Estimates, from a fitted model

# ML-estimated formation enthalpy [eV/atom]; ML-estimated total thermal conductivity [W m⁻¹ K⁻¹]; ML-estimated atomic volume [Å³/atom]; ML-estimated melting point [K]
Na2SI6 (Fm-3m) = -0.54 0.60 37 620
Cs3FeF6 = -2.9 1.07 21 970
Ca2O6 = -1.7 2.62 11.8 1100
RbH3 = -0.15 2.52 17.8 540
Fe2Te2O7 = -1.4 2.73 13.3 1200
ordered Cs0.25K0.75Br = -2.0 1.69 39 950
LiTlTe2 = -0.52 0.93 30 740
OsGeO4 = -1.5 11.5 10.3 1500
La4Y3 = -0.05 9.4 35 1200
AsNO (No. 122) = -0.46 11.6 14.7 880
Pb4Pd (No. 68) = -0.14 17.0 26 610
Sr5Ru2O12 = -2.2 1.79 13.8 1600
CeSn2O6 = -2.5 8.2 12.9 1900
niobium tetraiodide = -0.53 0.85 37 770
NaSmBiF7 = -3.2 0.82 13.9 1100
FeB2Au2 = 0.04 14.8 11.6 1300